Calculated results with some random noise added

approximate HSE06 run on HfO2 [Pca21], Mg on the Hf sublattice paired with Ta at a site normally held by Hf at nearest-neighbour distance (remark: some electrons of Mg_Hf–Ta_Hf(-7) may be the host's own; Mg_Hf–Ta_Hf(-7) may not be converged; some electrons of Ta_Hf(-5) may be the host's own; Ta_Hf(-5) may not be converged) finished: binding energy (positive if they attract) (Mg_Hf(-2) + Ta_Hf(-5) → Mg_Hf–Ta_Hf(-7)) = -1.64 eV
approximate HSE06 run on α-Al2O3, vacant Al site beside La replacing an Al atom (remark: La_Al–v_Al(+2) can rearrange into a lower defect; the host may rearrange around La_Al–v_Al(+2); La_Al–v_Al(0) can rearrange into a lower defect; the host may rearrange around La_Al–v_Al(0); La_Al–v_Al can rearrange into a lower defect) finished: thermodynamic charge transition level (+2/0) from the valence band = 0.84 eV